Estimates, from a fitted model

# ML-estimated formation enthalpy per atom [eV/atom]; ML-estimated atomic volume [Å³]; ML-estimated Debye temperature [K]; ML-estimated indentation hardness [gigapascals]; ML-estimated bulk modulus B [GPa]
As$_{3}$C$_{2}$: 0.62, 19.84, 206, 4.53, 21.0
Ba$_{0.15}$Mg$_{3.85}$N$_{2.6}$: -0.9, 12.57, 680, 9.4, 117
BiCr: 0.04, 22.1, 204, 1.81, 58
sodium bromite (Imm2, No. 44): -0.76, 16.32, 236, 1.27, 24.7
InYbP$_{2}$: -0.9, 22.6, 263, 5.4, 79
V$_{4}$Ge$_{3}$Te$_{4}$O$_{24}$: -1.8, 12.91, 371, 5.6, 52
ZnTeO$_{4}$: -1.4, 11.24, 474, 7.4, 162
PtBr$_{2}$: -0.32, 27.1, 123, 0.95, 18.6
CrTeO5: -1.5, 12.13, 468, 8.9, 79
Zn$_{3}$Tm$_{2}$BaS$_{7}$: -1.7, 21.8, 287, 3.37, 60
CuNa$_{2}$O$_{2}$: -1.4, 12.76, 408, 3.62, 64
Nd<sub>3</sub>CoO<sub>6</sub>: -3.1, 13.90, 392, 8.6, 142
LiAsO$_{2}$: -1.8, 13.15, 340, 2.32, 33.7
P4/nmm YBrO: -3.3, 20.1, 266, 2.86, 44.3
Y$_{3}$S$_{8}$: -1.7, 21.3, 310, 3.42, 60
Ti6Fe3MoW5: -0.15, 15.10, 367, 8.2, 210
KH2I3: -0.66, 32.8, 120, 0.389, 10.0
IrHf: -1.0, 17.24, 233, 2.93, 213
CdMg$_{2}$P$_{2}$: -0.62, 20.3, 355, 3.04, 61
Fe$_{2}$Se$_{4}$O$_{11}$: -1.1, 14.01, 280, 3.20, 33.0
Be$_{2}$Si: -0.08, 11.67, 959, 13.0, 105
Fdd2 BF4: -2.6, 12.99, 228, 1.84, 8.2
Mg2Cl: -1.0, 22.0, 367, 1.19, 36.2
O$_{5}$SeTe: -0.9, 14.46, 281, 3.54, 37.0